Machine-learning estimates, not calculations

When vacancy-assisted Cr on Si sites (with V_Si), q = +1 in SiC (4H) is calculated with estimated r2SCAN, the hopping barrier for long-range diffusion is 5.51 eV.
We ran ML-HSE06 on a complex of S substituting for O and Se in place of one O atom in bixbyite In2O3 and found that its binding energy of the +6 complex is -0.88 eV.
When a complex of substitutional Cl on the O sublattice and Nb on the Ge site in rutile GeO2 is calculated with ML-predicted HSE06, the binding energy (positive if they attract) (Cl_O(+1) + Nb_Ge(+1) → Cl_O–Nb_Ge(+2)) is -0.45 eV.
When C substituting for Al next to substitutional K on the Al site in wurtzite AlN in P63mc is calculated with ML-estimated HSE06 (remark: shallow levels aren't counted), the CBM-referenced depth of ε(-1/-3) is 0.63 eV.
We ran ML-HSE06 on an interstitial Cu atom paired with the In-on-Zr substitution at nearest-neighbour distance in monoclinic ZrO2 (remark: shallow levels aren't counted) and found that its +2/+1 thermodynamic level (from VBM) is 0.65 eV.
We ran estimated HSE06 on a nearest-neighbor pair of C substituting for Si and substitutional B on the Si sublattice in β-Si3N4 in P63/m and found that its binding energy for all-neutral constituents is 0.92 eV.
We ran surrogate r2SCAN on interstitial P atoms [-1] in Cu2O (cuprite) and found that its hopping barrier for long-range diffusion is 0.89 eV.
When a nearest-neighbor pair of Ca on the Hf site and B in place of one Hf atom in baddeleyite-type HfO2 is calculated with ML-estimated HSE06, the energy lowering upon pairing, B_Hf(0) + Ca_Hf(0) → B_Hf–Ca_Hf(0) is 1.54 eV.
We ran ML-estimated HSE06 on Ti on Al's site next to interstitial Na in α-Al2O3 in R-3c (remark: shallow levels aren't counted) and found that its thermodynamic +1/0 level above the valence band is 5.46 eV.
We ran estimated HSE06 on Sb in interstitial configuration in charge state -1 in Ga2O3 (β-phase) and found that its energy barrier for diffusion (excluding formation) is 0.54 eV.
When substitutional Zr on the Ga sublattice beside Cd replacing an In atom in In0.5Ga0.5As, with In and Ga in alternate (001) planes (the real alloy is mostly random) is calculated with ML-HSE06, the Fermi-level-dependent binding energy at mid-gap is 0.29 eV.
When the Li interstitial paired with the O monovacancy at nearest-neighbour distance in α-quartz SiO2 in P3221 is calculated with ML-predicted HSE06 (remark: shallow levels aren't counted), the thermodynamic +1/0 level above the valence band is 5.91 eV.
When one Zn atom in place of a host Si atom paired with one Na atom in an interstitial position at nearest-neighbour distance in zinc-blende SiGe (an ordered alloy) is calculated with surrogate HSE06, the binding energy (positive if they attract) (Zn_Si(-2) + Na_i(+1) → Zn_Si–Na_i(-1)) is 0.87 eV.
When the nearest-neighbour configuration of one Hf atom in place of a host Ga atom and interstitial Ni in wurtzite GaN in P63mc is calculated with surrogate HSE06, the binding energy (positive if they attract) (Fermi level at the conduction band's bottom) is 0.15 eV.
When the Mg_B-H_i complex in zinc-blende BAs is calculated with surrogate HSE06, the binding energy (attraction positive) for Mg_B(-1) + H_i(+1) → Mg_B–H_i(0) is 1.3 eV.
When substitutional W on the Hf sublattice beside K replacing a Hf atom in HfZrO4 in Pc (an ordered alloy) is calculated with ML-HSE06 (remark: shallow levels aren't counted), the ε(+2/+1) referenced to the valence band edge is 0.77 eV.
When interstitially diffusing Cd carrying total charge +2 in GaAs in F-43m (zinc-blende) is calculated with surrogate r2SCAN, the energy barrier for diffusion (excluding formation) is 0.55 eV.
We ran ML-HSE06 on the Te_Se-Zr_W complex in 2H-WSe2 (remark: shallow levels aren't counted) and found that its transition level above valence band (-1/-2) is 0.6 eV.
When Ta occupying one Y site adjacent to C at a site normally held by Y in cubic Y2O3 in Ia-3 is calculated with surrogate HSE06 (remark: shallow levels aren't counted), the (0/-1) level measured from the valence band maximum is 4.2 eV.
When Ag on Ga's site next to La on Ga's site in zinc-blende GaSb is calculated with surrogate HSE06 (remark: shallow levels aren't counted), the -1/-2 level relative to the VBM is 0.34 eV.
We ran estimated r2SCAN on Sb substituting Ni and migrating via a Ni vacancy in NiSi in Pnma (orthorhombic) and found that its activation energy for migration is 2.42 eV.
When Cu occupying one Hf site and an extra Mn atom between lattice sites side by side in zircon-type HfSiO4 is calculated with ML-predicted HSE06, the energy released by the reaction Cu_Hf(-1) + Mn_i(+2) → Cu_Hf–Mn_i(+1) is 3.8 eV.
When Na replacing a Zn atom next to O substituting for In in InGaZnO4 in P2/m (an ordered alloy) is calculated with surrogate HSE06, the energy lowering upon pairing, Na_Zn(-1) + O_In(+2) → Na_Zn–O_In(+1) is 1.31 eV.
We ran estimated HSE06 on a complex of Fe at an Al site and Mo in place of one Al atom in zinc-blende AlAs and found that its charge-conserving binding energy for Fe_Al(-1) + Mo_Al(0) → Fe_Al–Mo_Al(-1) is 0.25 eV.